All results below come from a machine-learned surrogate that estimates what the named method would give; none is a calculation or measurement. Some random noise has been added.

Surrogate r2SCAN+rVV10 | CrB-type NbB(111) covered first with 0.47 ML of C and then with Mo(110) (remark: this method has passed no lab check, and failed one on pairs that react) | film-substrate work of separation (including relaxation, with the impurity remaining on the surface where it is more stable) | about 4.5 J/m2
As for a vacancy left by a missing Ge atom adjacent to vanadium occupying one Si site in SiGe, ordered as zinc blende (the real alloy is random), the neutral-pair binding energy (positive when the pair is more stable than its separate neutral parts) with surrogate HSE06 comes out at 2.5 eV.
We report the surrogate r2SCAN best-site segregation energy (interface minus semiconductor interior) for Be substituting for Ge sitting between the Na film and the Ge(110) surface (remark: an idealized interface) as about -0.79 eV.
Evaluating the neutral complex binding energy for Pd on the Si sublattice directly beside Na substituting for Ge in SiGe, ordered as zinc blende (the real alloy is random) with surrogate HSE06 gives about 1.9 eV.
For In occupying one Ge site adjacent to the Nb interstitial in germanium (remark: all defects neutral), the pair binding energy expected from surrogate HSE06 is 1.5 eV.
The value we adopt for the surrogate r2SCAN relaxed adhesion energy (work per area to split the interface, minimized over which surface keeps the impurity) of CuPd(110) bonded to WO3(010) (monoclinic tungsten trioxide structure) with 10.8 atoms of C per square nanometre in between (remark: not checked against measurements) is about 0.67 J/m².
Q: What is the surrogate HSE06 association energy (energy released on pairing, with all species neutral) for the O-on-Ge substitution immediately neighbouring interstitial Cl in Ge? A: 2.31 eV.
Based on surrogate r2SCAN, the minimum segregation energy (interface minus semiconductor interior, at the most favourable site) for the Sc_i defect where VGe2 (CrSi2 type) meets Si(001) (remark: an idealized interface) is estimated at -3.3 eV.
Result for a single F atom replacing Ge adjacent to the Hf interstitial in SiGe, ordered as zinc blende (the real alloy is random), surrogate HSE06 level, neutral-state binding energy: 3.1 eV.
Going by surrogate r2SCAN, the relaxed work of adhesion for the Ir(001)/RuB2(110) (ruthenium diboride structure) junction incorporating O at a coverage of 0.92 ML (remark: not checked against measurements) should be 0.30 J/m².
The surrogate HSE06 value of the interstitial binding energy (relative to the existing neutral cluster and a distant neutral interstitial, positive if bound) for the Na interstitial bound to a vacancy with four Al on neighbouring lattice sites in Si is 0.8 eV.
Q: What is the surrogate r2SCAN interface segregation energy (referenced to the dopant inside the semiconductor, negative if the best interface site attracts it) for C at a site normally held by Si at the interface between NbGe2 (CrSi2 type) and Si(111) (remark: an idealized interface)? A: -0.9 eV.
The surrogate r2SCAN functional places the solute segregation energy (energy with the dopant at its preferred interface site less that with it in the semiconductor) for GdSi2 on Si(110) with the N_i defect at the interface (remark: an idealized interface) at about -3.0 eV.
Turning to the Nb-on-Ge substitution as a nearest neighbour of Cu occupying one Si site in SiGe, ordered as zinc blende (the real alloy is random), the surrogate HSE06 binding energy (drop in energy from two distant neutral defects to one neutral pair) amounts to 2.2 eV.
The surrogate r2SCAN functional places the segregation energy (minimum dopant energy over interface sites minus its energy within the semiconductor) for Er on Si(111) with Cl at an interstitial site at the interface (remark: an idealized interface) at -7.1 eV.
